Estimates, from a fitted model

# ML-estimated band gap E_g [eV]; ML-estimated volume per atom V₀ [Å³ per atom]
Te₀.₂₃Se₀.₇₇ is 1.41 28
Cu4ZnCdSn2S7.9Se0.1 is 1.39 21
strontium lanthanum oxide (Sr₀.₀₈La₁.₉₂O₃) is 5.57 16.9
tungsten ruthenium sulfide (W₀.₇₅Ru₀.₂₅S₁.₉₇) is 1.04 18.1
Zr6MnP8O27 is 4.02 14.4
Er₃La₆Rb₃C₂I₂₂ is 1.83 40
strontium gadolinium silver telluride (SrGdAgTe₃) is 1.46 31
rubidium holmium zinc selenide (RbHoZnSe₃) is 2.51 28
Cs₁.₉₇Rb₀.₀₃TeBr₆ is 2.21 36
Li₀.₅Ge₀.₉₅Sn₀.₀₅Pb₁.₇₅S₄ is 2.00 24
Zn2SiSe3.88S0.12 is 2.90 23
lanthanum rubidium nitride (LaRbN₂) is 1.35 23
lanthanum barium lead oxide (La₂Ba₀.₁Pb₁.₉O₇) is 2.46 14.8
sodium potassium tungsten oxide (Na₀.₁K₁.₉W₂O₇) is 3.55 15.1
HgRbSbS₃ is 2.20 28
K₄Sb₂SnSe₇ is 1.55 31
LiNb₃Te₀.₁O₇.₉ is 3.22 11.6
Rb2TaLiSe4 is 2.57 32
Ta₂LuNO₅ is 2.63 11.8
Rb₄Ag₉Sb₄Se₁₂ is 1.56 28
Se₇IO₂F₇ is 2.36 20
potassium aluminum selenide (KAlSe₂) is 3.54 28
BaNaAsS4 is 2.89 26
As₀.₁₅₆In₁.₇₂O₀.₁₀₄S₃ is 2.27 23